{"compound": "SnO₂(101)/Na₂Se(111) interface", "method": "ML-r2SCAN+rVV10", "interfacial dipole energy [eV]": 2.31}
{"compound": "ordered GaAs₀.₅P₀.₅", "space_group": "I-42d, tetragonal", "system": "H interstitial", "method": "ML-r2SCAN, against HSE06's band edges", "ionization energy of the deepest defect level, measured from the nearer band edge [eV]": 0.88}